compound, symmetry, method, result
rhombohedral Ba₃As₂O₈(0001) grown on tetragonal BaWO₄(112), -, ML-r2SCAN+rVV10, shortest distance across the interface 2.6 angstrom
CuZnH₅, "P2₁/c, no. 14", ML-r2SCAN meta-GGA, splitting between the lowest CB and the next like-spin CB 0.1 eV